Machine-learning estimates, not calculations

| compound | space group | case | theory | result |
|---|---|---|---|---|
| beta-Si3N4 | - | Y–Sc complex (YSi–ScSi) | ML-HSE | binding energy (positive if they attract) (Sc_Si(0) + Y_Si(0) → Sc_Si–Y_Si(0)) 0.49 eV |
| m-ZrO2 | - | Fe–Ca complex (Fe_i–Ca_Zr) | estimated HSE | binding energy (positive if they attract) (between neutral defects) 4.77 eV |
| zinc-blende GaP | - | N–Ca complex (NP–CaGa) | surrogate HSE | binding energy (positive if they attract) (Fermi level at the valence band's top) 0.77 eV |
| beta-Ga2O3 | C2/m, no. 12 | vacancy–vacancy complex (VGa–VGa) | ML-estimated HSE | binding energy (positive if they attract) (v_Ga(+1) + v_Ga(+1) → v_Ga–v_Ga(+2)) 0.78 eV |
| Si-I | - | interstitial vanadium complexed with interstitial C | ML-predicted HSE | binding energy (positive if they attract) (Fermi level at the conduction band's bottom) 2.24 eV |
| sphalerite-type CdTe | - | Mn–Ga complex (Mn_i–Ga_Cd) | ML-HSE | binding energy (positive if they attract) (Ga_Cd(+1) + Mn_i(0) + e⁻ → Ga_Cd–Mn_i(0)) 0.17 eV |
| HfZrO4 | Pc, no. 7 | I–Fe complex (IO–FeHf), ordered arrangement of the alloy atoms | estimated HSE | binding energy (positive if they attract) (Fe_Hf(-1) + I_O(+1) → Fe_Hf–I_O(0)) 1.09 eV |
| CuAu-I ordered InGaAs2 | - | Ni–Be complex (Ni_i–Be_i), ordered arrangement of the alloy atoms | ML-predicted HSE | binding energy (positive if they attract) (between neutral defects) 0.26 eV |
| tungstenite (WS2) | P6_3/mmc, no. 194 | Mo–Be complex (MoW–BeW) | ML-estimated HSE | binding energy (positive if they attract) (between neutral defects) 0.03 eV |
| m-HfO2 | - | O–Se complex (O_i–Se_O) | ML-estimated HSE | binding energy (positive if they attract) (Se_O(+2) + O_i(0) → Se_O–O_i(+2)) 2.79 eV |
| zinc-blende GaAs | F-43m | C on Ga's site next to interstitial Cu | estimated HSE | binding energy (positive if they attract) (C_Ga(+1) + Cu_i(+1) → C_Ga–Cu_i(+2)) 0.07 eV |
| wurtzite GaN | P63mc | vacancy of Ga next to interstitial Be | estimated HSE | binding energy (positive if they attract) (v_Ga(-3) + Be_i(+2) → v_Ga–Be_i(-1)) 5.42 eV |
| rutile SnO2 | P42/mnm | Ga on Sn's site next to Mg on Sn's site | estimated HSE | binding energy (positive if they attract) (Ga_Sn(-1) + Mg_Sn(-1) → Ga_Sn–Mg_Sn(-2)) 0.09 eV |
| hexagonal La2O3 | P-3m1, no. 164 | vacancy–Fe complex (VO–FeLa) | ML-estimated HSE | binding energy (positive if they attract) (between neutral defects) 1.97 eV |
| tetragonal SrTiO3 | I4/mcm, no. 140 | Si–Al complex (SiTi–AlTi) | surrogate HSE | binding energy (positive if they attract) (Al_Ti(+1) + Si_Ti(0) → Al_Ti–Si_Ti(+1)) 0.21 eV |
| 4H-SiC | P6_3mc, no. 186 | C–Ti complex (C_i–Ti_Si) | ML-HSE | binding energy (positive if they attract) (Fermi level at the conduction band's bottom) 1.39 eV |
| α-Al2O3 | - | F–Na complex (F_i–Na_Al) | surrogate HSE | binding energy (positive if they attract) (between neutral defects) 1.51 eV |
| InGaZnO4 | P2/m, no. 10 | Mn–Hf complex (MnGa–HfIn), ordered arrangement of the alloy atoms | surrogate HSE | binding energy (positive if they attract) (Hf_In(+1) + Mn_Ga(+1) → Hf_In–Mn_Ga(+2)) -0.16 eV |
| zinc-blende SiGe | F-43m, no. 216 | Sc–S complex (ScSi–SGe), ordered arrangement of the alloy atoms | estimated HSE | binding energy (positive if they attract) (Fermi level at the conduction band's bottom) 1 eV |
| cubic Y2O3 | Ia-3, no. 206 | Li–Al complex (Li_i–Al_Y) | surrogate HSE | binding energy (positive if they attract) (Al_Y(0) + Li_i(+1) → Al_Y–Li_i(+1)) 0.53 eV |
| bixbyite In2O3 | - | P–Ca complex (PIn–CaIn) | surrogate HSE | binding energy (positive if they attract) (Ca_In(0) + P_In(+2) → Ca_In–P_In(+2)) 0.91 eV |
| wurtzite AlN | - | Zn–Cd complex (ZnAl–CdAl) | estimated HSE | binding energy (positive if they attract) (Cd_Al(+1) + Zn_Al(0) → Cd_Al–Zn_Al(+1)) 0.19 eV |
| rhombohedral perovskite LaAlO3 | - | vacancy–Ag complex (VLa–AgLa) | ML-HSE | binding energy (positive if they attract) (Ag_La(0) + v_La(-2) → Ag_La–v_La(-2)) 0.91 eV |
| α-quartz SiO2 | P3221 | Mg on Si's site next to interstitial Cu | surrogate HSE | binding energy (positive if they attract) (Fermi level at mid-gap) 2.9 eV |